Estimates from a network trained on simulations for real and hypothetical materials:

According to ML-r²SCAN+rVV10, the (01-1) surface of C9H9BrCuN5 (P-1) has an ionization potential of 4.70 eV.